Calculated results with some random noise added

approximate HSE06 gives As on N's site next to interstitial Be in wurtzite GaN (remark: the host may rearrange around As_N–Be_i(0)) a binding energy of the complex formed via As_N(0) + Be_i(+2) + 2 e⁻ → As_N–Be_i(0) of 0.11 eV.
approximate HSE06 predicts that S occupying one O site and one Fe atom in place of a host Ga atom side by side in β-Ga2O3 (space group C2/m) (remark: Fe_Ga–S_O(+5) may not be converged; the host may rearrange around Fe_Ga–S_O(+5); S_O(+4) may not be converged; the host may rearrange around S_O(+4)) has a pair binding energy (Fe_Ga(+1) + S_O(+4) → Fe_Ga–S_O(+5)) of 0.03 eV.
approximate HSE06 gives the first-neighbour pair formed by Ca on the Hf sublattice and the S-on-O substitution in monoclinic HfO2 (remark: the host may rearrange around Ca_Hf–S_O(+6); Ca_Hf–S_O(+6) may not be converged; the host may rearrange around Ca_Hf(0); S_O(+8) may not be converged) a binding energy (positive if they attract) (Fermi level at the host's own trapped hole's level) of 1.17 eV.
approximate r2SCAN gives the S_O-V_O pair carrying total charge +2 in SiO2 (α-quartz) (remark: r2SCAN's barrier changed by +0.54 eV from the smaller supercell to the larger, so it may not be converged in the cell's size; The r2SCAN search in 72 sites also met a path whose top is at only about 2.7 eV; The lowest form's or the saddle's largest moves, in the smaller cell and then in HSE06, add up to over 0.8 Å, so HSE06's value is less sure) a migration barrier (in all three dimensions) of 3.59 eV.
approximate HSE06 predicts that mobile interstitial Sn in the +2 charge state in bulk 2H-WS2 (remark: r2SCAN's barrier changed by -0.31 eV from the smaller supercell to the larger, so it may not be converged in the cell's size) has a migration barrier (within the (0 0 1) plane) of 1.19 eV.
approximate HSE06 gives the germanium vacancy next to a vacant oxygen site in rutile GeO2 (space group P42/mnm) (remark: v_Ge–v_O can rearrange into a lower defect; v_Ge can rearrange into a lower defect) a binding energy associated with v_Ge(-3) + v_O(+2) → v_Ge–v_O(-1) of 4.14 eV.
approximate HSE06 gives Si on Al's site next to Zn on Al's site in wurtzite AlN a binding energy (positive if they attract) (Si_Al(+1) + Zn_Al(-1) → Si_Al–Zn_Al(0)) of 0.53 eV.
approximate HSE06 gives a complex of the N monovacancy and Be occupying one B site at nearest-neighbour separation in cubic BN a transition level below conduction band (0/-1) of 1 eV.